Estimated by a model fitted to DFT

## SiC (silicon carbide) (F-43m), diffusion of the I_C-V_C complex, 3C, singly negative
surrogate r2SCAN meta-GGA results
migration barrier: 4.85 eV